| Crystal | Functional | Work of adhesion W_adh for rigid separation [J/m2] |
|---|---|---|
| Sn(100)–WSSe monolayer (Se side down) interface | ML-r²SCAN+rVV10 | 0.4 |
| TaSe2–PdSe2 monolayer interface | ML-r²SCAN+rVV10 | 0.3 |
| Ru(10-11)–PbI2 monolayer interface | ML-r²SCAN+rVV10 | 1.1 |
| Cd(0001)–α-In2Se3 monolayer (tetrahedral In down) interface | ML-r²SCAN+rVV10 | 0.4 |
| Ni(100)–GaTe monolayer interface | ML-r²SCAN+rVV10 | 1.4 |
| TiC(100)–HfSe2 monolayer interface | ML-r²SCAN+rVV10 | 0.5 |
| Nb2CS2–MoSSe monolayer (S side down) interface | ML-r²SCAN+rVV10 | 0.3 |
| PdBi2–BiOI monolayer interface | ML-r²SCAN+rVV10 | 0.3 |
| TiN(100)–GaSe monolayer interface | ML-r²SCAN+rVV10 | 0.6 |
| PtTe2–BiOBr monolayer interface | ML-r²SCAN+rVV10 | 0.2 |
| Ca2N–SnS2 monolayer interface | ML-r²SCAN+rVV10 | 2.9 |
| Nb(100)–MoSSe monolayer (S side down) interface | ML-r²SCAN+rVV10 | 3.5 |
| monolayer GaS on CoSi2(111) | ML-r²SCAN+rVV10 | 0.3 |
| PtTe2–PdS2 monolayer interface | ML-r²SCAN+rVV10 | 0.3 |
| monolayer WSSe (S side down) on Ru(10-11) | ML-r²SCAN+rVV10 | 1.6 |
| As(0001)–ZrS2 monolayer interface | ML-r²SCAN+rVV10 | 0.3 |
| monolayer MoSSe (Se side down) on Ni(100) | ML-r²SCAN+rVV10 | 1.5 |
| monolayer PbI2 on AuAl2(111) | ML-r²SCAN+rVV10 | 0.3 |
| PdBi2–GaS monolayer interface | ML-r²SCAN+rVV10 | 0.3 |
| Pt(100)–MoS2 monolayer interface | ML-r²SCAN+rVV10 | 1.7 |
| ZrSiSe–SnSe2 monolayer interface | ML-r²SCAN+rVV10 | 0.2 |
| PdBi2–GaTe monolayer interface | ML-r²SCAN+rVV10 | 0.3 |
| Re(10-10)–PdS2 monolayer interface | ML-r²SCAN+rVV10 | 5.3 |
| Ga(010)–WSi2N4 monolayer interface | ML-r²SCAN+rVV10 | 0.3 |